Estimates, from a fitted model

For each compound: ML-estimated bulk modulus B [gigapascals]; ML-estimated shear modulus [gigapascals]; ML-estimated melting temperature [K]; ML-estimated highest optical phonon frequency [cm^-1]; ML-estimated Debye temperature Θ_D [K]
Ti0.61Fe2.39 162 77 1632 330 447
Ca2.99Mg0.01Co1.94Bi0.06Si3O12 163 97 1912 950 714
MnOTe3 34.3 19.6 921 380 186
LiY0.9Fe0.1F4 73 33.9 1082 540 437
Ce2Fe17As3 119 60 1487 330 344
Ba2IrLuO6 159 70 2282 750 387
CsSiBS4 20.5 12.0 1019 800 228
V2S 155 84 1908 430 513